ML estimates for materials that may not exist.

Calculations on Sr2OSe in P4/nmm, No. 129 with ML-HSE yield a high-frequency dielectric constant of 4.17.

Calculations on La2AsP in I-42d, No. 122 with ML-r2SCAN and r2SCAN+rVV10 yield a high-frequency dielectric constant of 13.5.

With ML-HSE, we obtain for Ca2(PO4)Cl in Pbcm a high-frequency dielectric constant of 2.81.

With ML-HSE, we obtain for NaMoF6 in C2/m a high-frequency dielectric constant of 2.01.

Calculations on bismuth scandate in P2_1/c, No. 14 with ML-r2SCAN and r2SCAN+rVV10 yield a high-frequency dielectric constant of 5.15.

Calculations on KPrSiSe4 in P21 with ML-r2SCAN and r2SCAN+rVV10 yield a high-frequency dielectric constant of 5.07.

Calculations on Mo2Mn3GeS11 in P-1, No. 2 with ML-HSE06, on the structure from r2SCAN+U yield a high-frequency dielectric constant of 9.4.

With ML-HSE, we obtain for LiNa3Ru2O6 in C2/m a high-frequency dielectric constant of 4.99.

With ML-HSE, we obtain for beryllium titanate in R3c, No. 161 a high-frequency dielectric constant of 4.75.

Calculations on CuAuGa2O4 in P-6m2, No. 187 with ML-HSE yield a high-frequency dielectric constant of 5.51.

With ML-r2SCANh, we obtain for CdZnS2 in I-42d, No. 122 a high-frequency dielectric constant of 5.22.

With ML-PBEsol+U, we obtain for Fe2CrMnO6 in R3 a high-frequency dielectric constant of 9.0.

With ML-PBE0, we obtain for Ra(O2)2 in P-1, No. 2 a high-frequency dielectric constant of 2.75.

With ML-r2SCAN0, we obtain for Sr3TiSi3O11 in Pm a high-frequency dielectric constant of 2.69.

With ML-r²SCAN, we obtain for magnesium molybdate in P-1, No. 2 a high-frequency dielectric constant of 3.12.

With ML-HSE, we obtain for KGaO(BO3) in Cm, No. 8 a high-frequency dielectric constant of 2.33.